Calculated results with some random noise added

Calculations on Sc on Hf's site next to Sr on Hf's site in o-HfO2 (space group Pca21) with approximate HSE06 (remark: the host may rearrange around Sc_Hf–Sr_Hf(+1)) yield a location of ε(+1/0) above the valence band edge of 0.7 eV.
With approximate HSE06, we obtain for substitutional Sr on the Hf site and Ta occupying one Hf site side by side in Hf0.5Zr0.5O2 in hafnia's polar orthorhombic form, with Hf and Zr in alternate (001) planes a ε(-1/-2) − E_V of 4.69 eV.
With approximate HSE06, we obtain for the C_i-O_i complex in 4H-SiC a thermodynamic charge transition level (+1/0) from the valence band of 1.92 eV.
With approximate HSE06, we obtain for a complex of carbon replacing a nitrogen atom and interstitial fluorine in wurtzite GaN (space group P63mc) (remark: C_N–F_i can rearrange into a lower defect) a transition level above valence band (0/-2) of 1.77 eV.
Calculations on the nearest-neighbour configuration of C occupying one O site and an interstitial Cu atom in α-Al2O3 with approximate HSE06 (remark: the host may rearrange around C_O–Cu_i(+3); a level of C_O–Cu_i may be missing) yield a transition level above valence band (+3/+1) of 2.45 eV.
Calculations on a magnesium vacancy in MgO (space group Fm-3m) with approximate HSE06 yield a thermodynamic -1/-2 level above the valence band of 0.66 eV.